The numbers that follow are not calculations or measurements: all are machine-learned estimates of what the specified method would give. Some random noise has been added.

If ML-predicted HSE06 is used for the 1NN complex of a single La atom replacing Si with a single In atom replacing Ge in SiGe, ordered as zinc blende (the real alloy is random), the resulting pair stabilization energy (energy saved by combining two neutral defects into a neutral complex) is about 0.4 eV.
The ML-predicted HSE06 result for the sequential binding energy (energy with which the preformed neutral cluster holds one further neutral interstitial) of a vacant site bordered by three In in substitutional positions in Ge with an interstitial Cu atom attached is 1.6 eV.
If you need the pair stabilization energy (energy saved by combining two neutral defects into a neutral complex) for a defect pair in germanium with substitutional Ti next to one Ru atom in place of a host Ge atom, ML-predicted HSE06 gives 0.9 eV.
Estimated total binding energy (energy released on assembling the neutral cluster from isolated neutral defects) for a dopant-vacancy complex of composition As2CV in Si (ML-predicted HSE06): 4.21 eV.
We report the ML-predicted HSE06 pair binding energy (neutral charge states, negative if unbound) for the F interstitial in the first coordination shell of a single Cr atom replacing Ge in Ge (Fd-3m) as 1.8 eV.
The ML-predicted HSE06 value of the full dissociation energy (cost of separating the cluster into a vacancy and individual dopants, all neutral) for a dopant-vacancy complex of composition SbSn3V in Si is 4.33 eV.
The ML-predicted HSE06 value of the neutral-pair binding energy for a complex of Cd at a site normally held by Ge and Bi occupying one Ge site at nearest-neighbour separation in SiGe, ordered as zinc blende (the real alloy is random) is 0.9 eV.
Based on ML-predicted HSE06, the neutral complex binding energy for a complex of one W atom in place of a host Si atom and interstitial Ni at nearest-neighbour separation in SiGe is estimated at 1.2 eV.
In this work, the neutral-pair binding energy (positive when the pair is more stable than its separate neutral parts) for an extra Mn atom between lattice sites as a nearest neighbour of one Mg atom in place of a host Si atom in Si at the ML-predicted HSE06 level is about 1.9 eV.
System: the Ni interstitial bound to a complex of one vacancy and three As on adjoining lattice sites in germanium (remark: all defects neutral); functional: ML-predicted HSE06; interstitial trapping energy: about 2.2 eV.
